Estimates for ideal, clean interfaces

compound, method, remark, work per unit area to separate the interface into two free surfaces [J m-2]
Ga (001)/LaMg3 (100) interface, estimated r2SCAN+rVV10, -, 2.14
ScB2 (11-20)/Na3AgO2 (001) interface, estimated r2SCAN+rVV10, this method failed a lab check: work of separation, 1.69